| compound | functional | remark | valence offset (film less substrate) [eV] |
|---|---|---|---|
| film of LaYO₃(110) [Pnma] on RbTbSe₂(0001) [R3̄m] | ML-r2SCAN+rVV10 with HSE06 band edges | 4f levels left out | -2.02 |
| film of SrZnO₂(001) [Pnma] on ZrO₂(110) [P2₁/c] | ML-r2SCAN+rVV10 with HSE06 band edges | - | 0.37 |
| P3121 GeO2(10-10) on I41/amd TiO2(101) | ML-r2SCAN+rVV10 with HSE06 band edges | - | -0.76 |
| Amm2 La4O4Se3(110) on Fm-3m SrF2(111) | ML-r2SCAN+rVV10 with HSE06 band edges | - | 4.90 |
| film of AlP(110) [F4̄3m] on Ba₄Sb₂O(001) [I4/mmm] | ML-r2SCAN+rVV10 with HSE06 band edges | - | -1.41 |
| R-3c CaCO3(10-11) on C2/m Ga2O3(100) | ML-r2SCAN+rVV10 with HSE06 band edges | - | 0.43 |
| film of Si(100) [Fd3̄m] on BaO₂(001) [I4/mmm] | ML-r2SCAN+rVV10 with HSE06 band edges | - | 0.88 |
| R-3m KYS2(10-14) on I-42d CuGaSe2(110), fit 2 | ML-r2SCAN+rVV10 with HSE06 band edges | - | -1.25 |